Values estimated by a neural network for materials that may not exist (not simulated directly):

According to ML-r²SCAN+rVV10, monoclinic Hf2O6S2Zr [P2_1/c, No. 14] has a hole mass of 0.94 m_e. At the ML-HSE06 level, monoclinic Ba4I2SSe [P2/m, No. 10] shows an estimated band gap of 0.00 eV. According to ML-r²SCAN+rVV10, monoclinic O6PbTi2 [C2/m, No. 12] has an estimated band gap of 1.32 eV. According to ML-r²SCAN+rVV10 with HSE06 band edges, the Pnma Co2Si (001)/Pna2_1 BeSiN2 (010) interface (remark: this method failed a lab check) has an electron barrier of 3.59 eV. At the ML-HSE06+SOC level, the interface of AlSb with Cd0.8125Hg0.1875S, (110) orientation, at the in-plane lattice constant of InP (remark: this method failed a lab check) shows an electron barrier from the first layer into the second of -0.94 eV. At the ML-r²SCAN level, rhombohedral Hf3N2Ti [R-3m, No. 166] shows an estimated band gap of 0.00 eV. At the ML-HSE06 level, the (130) surface of Ti(S2)(P2S6) [Cmce] (from the bulk band edges) shows an ionization potential of 6.28 eV. According to ML-r²SCAN+rVV10, Pm-3m PrMg (110) grown on P-4m2 AlGaAs2 (001) [zincblende (100)] (remark: this method failed a lab check) has a work of separation of 1.93 J/m². At the ML-r²SCAN level, Li9Al2Tl3Ga4O18 [Cmc21] shows a static dielectric constant of 10.7. At the ML-r²SCAN level, trigonal O3Rb2Se [P321, No. 150] shows an electronic permittivity of 2.54. According to ML-r²SCAN, HoPtGa [P63/mmc] has a resistivity at 300 K of 30.3 μΩ cm. According to ML-r²SCAN+rVV10 with HSE06 band edges, F on S's site in BiPS4 [Ibca] (in the growth that favours it most) (remark: further charges may be stable) has a formation energy with Fermi level in mid gap of 0.03 eV. At the ML-r²SCAN+rVV10 level, amorphous Hf43Zr29Al28 oxide (remark: a learned potential made the glass) shows a Young's modulus of 148 GPa. According to ML-r²SCAN with HSE06 band edges, Ti on Zn's site in ZnS [R3m] (in the growth that favours it most) (remark: further charges may be stable) has a formation energy with Fermi level in mid gap of 1.11 eV. According to ML-r²SCAN, the a-HfO2/crystalline Mo3HfC4 interface (remark: a learned potential made the glass) has a unrelaxed work of separation of 1.71 J/m². According to ML-r²SCAN, quasi-harmonic to first order, cubic Hf3Mg3Ni3TeZn2 [F-43m, No. 216] has a mean linear thermal expansion at 300 K by r2SCAN of 13.5 10⁻⁶/K. At the ML-HSE06+SOC level, the interface of In0.0625Al0.9375As0.8125P0.1875 with GaSb0.8125As0.1875, (001) orientation, at the in-plane lattice constant of InP (remark: this method failed a lab check) shows a hole barrier from the first layer into the second of -1.13 eV. At the ML-r²SCAN level, the (110) surface of orthorhombic Cd2N3ScTi4 [Immm, No. 71] shows an adsorption energy of O by r2SCAN of -2.80 eV. At the ML-r²SCAN level, monoclinic Cl2F4Rb2Ti [C2/m, No. 12] shows a mean electron effective mass of 19.4 electron masses. According to ML-r²SCAN+rVV10 with HSE06 band edges, a Mn_Ge center in monoclinic GeInPSi [Cc, No. 9] (remark: further charges may be stable) has a transition level above valence band (0/-1) of 0.46 eV. According to ML-r²SCAN, Gd6SeO12 [R-3] has a mean lattice thermal conductivity with one isotope of each element at 300 K by the Boltzmann equation in r2SCAN of 5.0 W/(m K). At the ML-HSE06 level, amorphous Si92Sc8 oxynitride with 24% N (remark: a learned potential made the glass) shows an estimated gap with tail states of 4.52 eV. At the ML-r²SCAN level, the (11-20) surface of rhombohedral GeNb4 [R-3m, No. 166] shows a surface energy of 2.02 J/m². According to ML-r²SCAN+rVV10, the (0001) surface of rhombohedral Ag2Ni9S10Sn7Y [R-3m, No. 166] has a work function of 4.75 eV.